A fitted model's guesses for known or invented materials:

| compound | theory | remark | ΔVT [V] |
|---|---|---|---|
| amorphous SiO2/HfO2 stack with an oxide layer whose cations are 50% lutetium and 50% promethium | ML-r2SCAN | a learned potential made the glass; this method failed a lab check; the HfO2 is largely crystalline | -0.40 |
| amorphous SiO2/HfO2 stack with an oxide layer whose cations are 75% lanthanum and 25% gadolinium | ML-r2SCAN | a learned potential made the glass; this method failed a lab check; the HfO2 is largely crystalline | -0.61 |
| amorphous SiO2/HfO2 stack with an oxide layer whose cations are 75% barium and 25% lutetium | ML-r2SCAN | a learned potential made the glass; this method failed a lab check; the HfO2 is largely crystalline | -1.13 |
| amorphous SiO2/HfO2 stack with an oxide layer whose cations are 50% niobium and 50% zirconium | ML-r2SCAN | a learned potential made the glass; this method failed a lab check; the HfO2 is largely crystalline | -0.11 |
| amorphous SiO2/HfO2 stack with an oxide layer whose cations are 50% phosphorus and 50% samarium | ML-r2SCAN | a learned potential made the glass; this method failed a lab check; the HfO2 is largely crystalline | -0.39 |
| amorphous SiO2/HfO2 stack with an oxide layer whose cations are 50% dysprosium and 50% tungsten | ML-r2SCAN | a learned potential made the glass; this method failed a lab check; the HfO2 is largely crystalline | -0.21 |
| amorphous SiO2/HfO2 stack with an oxide layer whose cations are 75% beryllium and 25% lithium | ML-r2SCAN | a learned potential made the glass; this method failed a lab check; the HfO2 is largely crystalline | -0.23 |
| amorphous SiO2/HfO2 stack with an oxide layer whose cations are 75% lanthanum and 25% europium | ML-r2SCAN | a learned potential made the glass; this method failed a lab check; the HfO2 is largely crystalline | -0.60 |
| amorphous SiO2/HfO2 stack with an oxide layer whose cations are 75% lithium and 25% phosphorus | ML-r2SCAN | a learned potential made the glass; this method failed a lab check; the HfO2 is largely crystalline | -0.78 |
| amorphous SiO2/HfO2 with an oxide layer of 50% Pr and 50% Gd | ML-r2SCAN | a learned potential made the glass; this method failed a lab check; the HfO2 is largely crystalline | -0.55 |
| amorphous SiO2/HfO2 stack with an oxide layer whose cations are 75% tin and 25% ytterbium | ML-r2SCAN | a learned potential made the glass; this method failed a lab check; the HfO2 is largely crystalline | -0.05 |
| a-SiO2/molybdenum oxide/a-HfO2 heterostructure | ML-r2SCAN | a learned potential made the glass; this method failed a lab check; the HfO2 is largely crystalline | -0.25 |
| amorphous SiO2/HfO2 stack with an oxide layer whose cations are 50% polonium and 50% thorium | ML-r2SCAN | a learned potential made the glass; this method failed a lab check; the HfO2 is largely crystalline | -0.78 |
| a-SiO2/WO_x/a-HfO2 (3.6×10¹⁴ W atoms/cm² in the interlayer) | ML-r2SCAN | a learned potential made the glass; this method failed a lab check; the HfO2 is largely crystalline | -0.22 |
| amorphous SiO2/HfO2 stack with an oxide layer whose cations are 50% holmium and 50% rubidium | ML-r2SCAN | a learned potential made the glass; this method failed a lab check; the HfO2 is largely crystalline | -1.17 |
| amorphous SiO2/HfO2 stack with an oxide layer whose cations are 75% ytterbium and 25% barium | ML-r2SCAN | a learned potential made the glass; this method failed a lab check; the HfO2 is largely crystalline | -0.63 |
| amorphous SiO2/HfO2 stack with an oxide layer whose cations are 75% lanthanum and 25% aluminum | ML-r2SCAN | a learned potential made the glass; this method failed a lab check; the HfO2 is largely crystalline | -0.51 |
| amorphous SiO2/HfO2 stack with an oxide layer whose cations are 75% tantalum and 25% promethium | ML-r2SCAN | a learned potential made the glass; this method failed a lab check; the HfO2 is largely crystalline | -0.21 |
| amorphous SiO2/HfO2 stack with an oxide layer whose cations are 75% tantalum and 25% strontium | ML-r2SCAN | a learned potential made the glass; this method failed a lab check; the HfO2 is largely crystalline | -0.44 |
| amorphous SiO2/HfO2 stack with an oxide layer whose cations are 50% beryllium and 50% tungsten | ML-r2SCAN | a learned potential made the glass; this method failed a lab check; the HfO2 is largely crystalline | 0.01 |
| amorphous SiO2/HfO2 stack with an oxide layer whose cations are 75% strontium and 25% neodymium | ML-r2SCAN | a learned potential made the glass; this method failed a lab check; the HfO2 is largely crystalline | -1.04 |
| amorphous SiO2/HfO2 stack with an oxide layer whose cations are 50% barium and 50% europium | ML-r2SCAN | a learned potential made the glass; this method failed a lab check; the HfO2 is largely crystalline | -0.97 |
| amorphous SiO2/HfO2 stack with an oxide layer whose cations are 75% tantalum and 25% beryllium | ML-r2SCAN | a learned potential made the glass; this method failed a lab check; the HfO2 is largely crystalline | -0.07 |
| amorphous SiO2/HfO2 with an oxide layer of 75% Nb and 25% C | ML-r2SCAN | a learned potential made the glass; this method failed a lab check; the HfO2 is largely crystalline | -0.29 |